PbHf2O6 (C2/m, no. 12), native O interstitial by ML-HSE (remark: further charges may be stable) => transition level above valence band (+1/0) 1.23 eV
CaZn2Sb2 (P-3m1, no. 164), vanadium incorporated on the Ca sublattice by ML-HSE (remark: further charges may be stable) => transition level above valence band (+1/0) 0.01 eV